Q: What does ML-r2SCAN+D3 give for a-Si–Sb–Se (8 at.% Si, 3 at.% Sb and 89 at.% Se) (remark: a learned potential made the glass)?
A: The estimated electronic band gap ignoring tail states is 1.6 eV.

Task: estimate the ML-r2SCAN+rVV10 with HSE06 band edges result for CuBSe2(103) [I-42d] contacted by C(0001) [P63/mmc] (remark: this method failed a lab check).
Answer: n-type barrier height 1.4 eV

Q: What does an ML model of the study of adsorption in HSE06 (starting from r2SCAN's structures) give for a (010)-oriented surface of Mg2FeIrO6 [#2]?
A: The HSE06 adsorption energy of F is 0.1 eV.

Q: What does ML-r²SCAN give for the Al_Tl–Tl_Al double antisite in TlAlF4 (thallium tetrafluoroaluminate) [#15] (charge: 0)?
A: The site-exchange energy for two neighboring atoms is 3.4 eV.

Task: estimate the ML-r2SCAN+rVV10 result for amorphous Ti73Zr14N7W6 oxide (remark: a learned potential made the glass).
Answer: tensile modulus 113 GPa

Q: What does ML-DD-r2SCANH with spin-orbit coupling give for BeGaBO4 [R-3]?
A: The estimated band gap is 8.4 eV.

Q: What does ML-HSE06 + SOC give for In0.25Al0.1875Ga0.5625As/In0.3125Ga0.6875P on GaAs(001) (remark: this method failed a lab check)?
A: The valence band lineup (In0.25Al0.1875Ga0.5625As measured from In0.3125Ga0.6875P) is 0.4 eV.

Task: estimate the ML-r2SCAN+rVV10 with HSE06 band edges result for the point defect Sn_Se in WMoSe2S2 [#187] (remark: further charges may be stable).
Answer: transition level ε(0/1-) measured from the VBM 0.7 eV

Q: What does ML-r2SCAN with HSE06 band edges give for the point defect Er_Li in Cs2LiGa3F12 [#166] (growth conditions most conducive to defect formation) (remark: further charges may be stable)?
A: The defect formation energy with EF halfway between the VBM and CBM is -1.3 eV.

Q: What does ML-r²SCAN give for a (100)-oriented surface of La2Au5As2 [#123]?
A: The work function is 4.2 eV.

Q: What does ML-GW (G0W0 from r2SCAN) give for MgMnFe2I10 [#4]?
A: The estimated band gap is 2.3 eV.

Q: What does ML-HSE06 give for the point defect F_i in Na2PtF6 (sodium hexafluoroplatinate(IV)) [#225] (remark: further charges may be stable)?
A: The transition level ε(0/1-) measured from the VBM is 2.3 eV.

Q: What does an ML model of the study of adsorption in HSE06+D4 (starting from r2SCAN's structures) give for the (0001) surface of Y6Al6ZnPd3Rh11 [P-3m1]?
A: The HSE06-D4 adsorption energy of CO is -2.1 eV.

Task: estimate the ML-r2SCAN+rVV10 result for IrNiTe4 (2L) (remark: this method failed a lab check).
Answer: separation energy per unit area 0.75 J/m²

Q: What does ML-r²SCAN give for Ba4La4FeCo2 [#38]?
A: The plasma energy ħω_p is 1.5 eV.

Task: estimate the ML-r2SCAN+rVV10 result for C7H14O6P2 [#15].
Answer: estimated band gap 6.2 eV

Task: estimate the ML-r²SCAN result for Ba9Ti6Cu9Si8Ni [#123].
Answer: shear elastic modulus 25 GPa

Q: What does ML-r2SCAN+U give for a (221)-oriented surface of SrGeVO5 [#15] (from the bulk band edges)?
A: The valence band maximum below the vacuum level is 5.5 eV.

Q: What does ML-r2SCAN+D3 give for amorphous Ge27As8Se65 (remark: a learned potential made the glass)?
A: The E_form is -0.1 eV per atom.

Task: estimate the ML-r2SCAN+rVV10 result for a-Sn–Hf–Ge–Te (14 at.% Sn, 12 at.% Hf, 23 at.% Ge and 51 at.% Te) (remark: a learned potential made the glass).
Answer: E_form -0.2 eV per atom

Q: What does ML-r2SCAN+rVV10 with HSE06 band edges give for monolayer SnO on TaN(110) (remark: this method failed a lab check)?
A: The n-type barrier height is 1.8 eV.

Task: estimate the ML model of a dielectric-dependent hybrid + SOC result for the La0.5Bi0.5ScO3/SrZr0.5Hf0.5O3 heterojunction grown on KTaO3(001) (remark: this method failed a lab check).
Answer: conduction band lineup (SrZr0.5Hf0.5O3 measured from La0.5Bi0.5ScO3) 1.0 eV

Task: estimate the ML-r²SCAN result for a (11-1)-oriented surface of AuInO2F2 [#10] (from the bulk band edges).
Answer: valence band maximum below the vacuum level 7.6 eV

Task: estimate the ML-HSE06 result for Pb3S4 [Pbam].
Answer: estimated band gap 1.1 eV